A fitted model's guesses for known or invented materials

Crystal	Space group	Theory	Mean linear thermal expansion coefficient at 300 K from r2SCAN [×10⁻⁶ K⁻¹]
FeRhSi2	P21	ML-r²SCAN, quasi-harmonic to first order	9